Surrogate-model predictions (not calculations).

AuRhSr$_2$Yb$_6$ in Fm$\bar{3}$m by ML-r²SCAN => plasma energy ħω_p 1.92 eV
AlNbPtV in F$\bar{4}$3m by ML-r²SCAN => plasma energy ħω_p 2.22 eV